Task: estimate the ML-r2SCAN meta-GGA result for the LiBiTe2O8(11-1) surface in #15.
Answer: specific surface energy 0.71 J m⁻²